Surrogate-model predictions

Task: estimate the ML-estimated HSE result for the C–Y complex (C_i–Y_La) in hexagonal lanthanum oxide in #164 (remark: shallow levels aren't counted).
Answer: transition level ε(4+/2+) measured from the VBM 2.92 eV

Q: What does ML-predicted HSE give for the Na–Ti complex (Na_i–Ti_Hf) in polar orthorhombic hafnium oxide in #29 (remark: shallow levels aren't counted)?
A: The transition level ε(2+/+) measured from the VBM is 0.42 eV.

Q: What does ML-HSE give for the Cl–Cd complex (Cl_O–Cd_Be) in bromellite (beryllium oxide) (remark: shallow levels aren't counted)?
A: The transition level ε(−/3−) measured from the VBM is 9.27 eV.

Task: estimate the surrogate HSE result for Te on Ge's site next to interstitial Li in diamond-cubic Ge in Fd-3m (remark: shallow levels aren't counted).
Answer: transition level ε(3+/+) measured from the VBM 0.44 eV

Q: What does ML-estimated HSE give for As on C's site next to Mg on Si's site in 4H-SiC in P63mc (remark: shallow levels aren't counted)?
A: The transition level ε(+/0) measured from the VBM is 0.51 eV.

Q: What does ML-HSE give for the O–P complex (O_i–P_C) in carbon in #227 (remark: shallow levels aren't counted)?
A: The transition level ε(+/−) measured from the VBM is 2.57 eV.

Q: What does estimated HSE give for Al on Zr's site next to interstitial Mn in monoclinic ZrO2 in P21/c (remark: shallow levels aren't counted)?
A: The transition level ε(3+/2+) measured from the VBM is 1.59 eV.

Task: estimate the ML-estimated HSE result for Sc on Ca's site next to interstitial N in CaF2 in Fm-3m (remark: shallow levels aren't counted).
Answer: transition level ε(3+/2+) measured from the VBM 1.85 eV

Task: estimate the ML-predicted HSE result for the Li–Y complex (Li_i–Y_Si) in low quartz (silica) (remark: shallow levels aren't counted).
Answer: transition level ε(0/2−) measured from the VBM 7.44 eV

Task: estimate the ML-estimated HSE result for the H–Li complex (H_i–Li_Al) in α-alumina (remark: shallow levels aren't counted).
Answer: transition level ε(+/0) measured from the VBM 0.92 eV

Task: estimate the ML-HSE result for the C–Ge complex (C_i–Ge_Ga) in beta-gallium oxide (remark: shallow levels aren't counted).
Answer: transition level ε(2+/+) measured from the VBM 2.81 eV

Task: estimate the ML-HSE result for a vacancy of O next to interstitial Cr in MgO in Fm-3m (remark: shallow levels aren't counted).
Answer: transition level ε(0/−) measured from the VBM 6.48 eV